Estimates, from a fitted model

# ML-estimated formation enthalpy per atom [eV/atom]; ML-estimated highest optical mode frequency [cm⁻¹]; ML-estimated characteristic Debye temperature [kelvins]
Cs₆V₄O₂₅ -1.52, 1100, 204
DyAs₂P₃O₁₄ -2.36, 1200, 453
arsenic pentachloride -0.59, 470, 149
MgBi₂ -0.18, 180, 135
YGa₃ -0.59, 220, 278
SbSe -0.23, 200, 191
Sn₂CCl₅ (space group No. 14) -0.83, 890, 150
YbAs₃O₉ -1.96, 1000, 372
Cs₆InTe₄Cl -1.32, 190, 110
TaFeBi2BO8 -2.09, 1200, 342
europium(II) bromide -2.38, 150, 162
LiAgO -1.09, 610, 273
Tb₂CrO₆ -3.00, 880, 386
Nd₅Sb₃ -1.13, 160, 214
SrCa₂Si₃O₉ -3.40, 1100, 545
BaCd2H8SO10 -1.46, 3100, 301